Surrogate-model predictions

With ML-estimated r²SCAN+rVV10, we obtain for P6/mmm AlB2(10-11) on Cmce Ba2PdF6(100) (remark: this method failed a lab check: work of separation) an interface separation energy of 1.53 J/m².

Calculations on C15 YPt2(110) on a monoclinic Cu2SiSe3(010) substrate with ML-estimated r²SCAN+rVV10 (remark: this method failed a lab check: work of separation) yield an interface separation energy of 1.97 J/m².

Calculations on hexagonal InN(0001)A on a cubic BeS(111)B substrate with ML-estimated r²SCAN+rVV10 yield an interface separation energy of 3.9 J/m².

Calculations on hexagonal Mg(10-11) on a rock-salt KH(100) substrate with ML-estimated r²SCAN+rVV10 (remark: this method failed a lab check: work of separation) yield an interface separation energy of 0.41 J/m².

With ML-estimated r²SCAN+rVV10, we obtain for Zr(0001) bonded to TaSi2(10−11) (C40 type) (remark: this method has passed no lab check, and failed one on pairs that react) a work of interfacial separation per unit area of 3.84 J/m².

With ML-estimated r²SCAN+rVV10, we obtain for orthorhombic SiSe2(010) on a cubic CuI(100) substrate an interface separation energy of 0.39 J/m².

Calculations on L12 Ni3Si(111) on a hexagonal Al5C3N(0001) substrate with ML-estimated r²SCAN+rVV10 (remark: this method failed a lab check: work of separation) yield an interface separation energy of 1.85 J/m².

Calculations on tetragonal AgIn5Se8(001) on a cubic GaAs(100) substrate with ML-estimated r²SCAN+rVV10 yield an interface separation energy of 1.04 J/m².

Calculations on Bi(0001) bonded to CaSnO3(001) (orthorhombic perovskite type) with ML-estimated r²SCAN+rVV10 (remark: this method failed a lab check: a work of adhesion's change between two substrates) yield a work of interfacial separation per unit area of 0.47 J/m².

Calculations on cubic YN(100) on an orthorhombic OsP2(010) substrate with ML-estimated r²SCAN+rVV10 yield an interface separation energy of 1.05 J/m².

With ML-estimated r²SCAN+rVV10, we obtain for P-31m Ta2N(11-2-1) on Pnnm CuSe2(010) an interface separation energy of 2.78 J/m².

With ML-estimated r²SCAN+rVV10, we obtain for cubic V3Si(100) on a cubic ScAl3(100) substrate an interface separation energy of 3.46 J/m².

With ML-estimated r²SCAN+rVV10, we obtain for tetragonal K2HgO2(001) on a rock-salt NaH(100) substrate an interface separation energy of 0.23 J/m².

With ML-estimated r²SCAN+rVV10, we obtain for V(110) bonded to LiGaO2(010) (β-NaFeO2 type) (remark: this method failed a lab check: a work of adhesion's change between two substrates) a work of interfacial separation per unit area of 2.92 J/m².

Calculations on C15 YRh2(111) on a cubic ScPt(111) substrate with ML-estimated r²SCAN+rVV10 yield an interface separation energy of 3.3 J/m².

With ML-estimated r²SCAN+rVV10, we obtain for fcc Ni(100) on a cubic ScS(100) substrate an interface separation energy of 2.43 J/m².

With ML-estimated r²SCAN+rVV10, we obtain for cubic ZnAl2O4(110) on a perovskite GdScO3(100) substrate an interface separation energy of 3.25 J/m².

Calculations on trigonal ZrSe2(0001) on an anti-Ruddlesden-Popper Ca4P2O(001) substrate with ML-estimated r²SCAN+rVV10 yield an interface separation energy of 0.64 J/m².

Calculations on Ia-3 La2O3(110) on Fm-3m PbF2(110) with ML-estimated r²SCAN+rVV10 yield an interface separation energy of 1.44 J/m².

With ML-estimated r²SCAN+rVV10, we obtain for P63/mmc Cr2AlC(0001) on Pm-3m TbZn(100) an interface separation energy of 4.01 J/m².

Calculations on P63/mmc Zn(0001) on Pm-3m YZn(111) with ML-estimated r²SCAN+rVV10 yield an interface separation energy of 2.2 J/m².

With ML-estimated r²SCAN+rVV10, we obtain for P4/mmm MnPt(001) on Fm-3m NbN(100) an interface separation energy of 2.72 J/m².

Calculations on monoclinic CuAl(001) on an orthorhombic LaRh(010) substrate with ML-estimated r²SCAN+rVV10 yield an interface separation energy of 2.6 J/m².

With ML-estimated r²SCAN+rVV10, we obtain for cubic HfB12(111) on a grossite CaAl4O7(100) substrate (remark: this method failed a lab check: work of separation) an interface separation energy of 1.46 J/m².

With ML-estimated r²SCAN+rVV10, we obtain for hexagonal Hf(0001) on a monoclinic MoO2(010) substrate an interface separation energy of 4.3 J/m².

Calculations on R-3 ScCl3(0001) on R-3m RbNdO2(0001) with ML-estimated r²SCAN+rVV10 yield an interface separation energy of 0.25 J/m².

With ML-estimated r²SCAN+rVV10, we obtain for hexagonal BaAgP(0001) on a rhombohedral ZnGeO3(0001) substrate an interface separation energy of 1.04 J/m².

With ML-estimated r²SCAN+rVV10, we obtain for TaN(10-10) [P-6m2] on a trigonal BaSb2O6(11-20) substrate (remark: this method failed a lab check: work of separation) an interface separation energy of 1.79 J/m².

Calculations on orthorhombic Pd7Se4(100) on a cubic ThN(100) substrate with ML-estimated r²SCAN+rVV10 yield an interface separation energy of 2.86 J/m².

With ML-estimated r²SCAN+rVV10, we obtain for tetragonal Ni3P(100) on an orthorhombic Rb2ZnCl4(010) substrate (remark: this method failed a lab check: work of separation) an interface separation energy of 0.55 J/m².

Calculations on trigonal Pr2O3(0001) on a rhombohedral Ba2PCl(10-14) substrate with ML-estimated r²SCAN+rVV10 yield an interface separation energy of 0.79 J/m².

With ML-estimated r²SCAN+rVV10, we obtain for orthorhombic CuTe(001) on a tetragonal Li2CN2(101) substrate (remark: this method failed a lab check: work of separation) an interface separation energy of 0.28 J/m².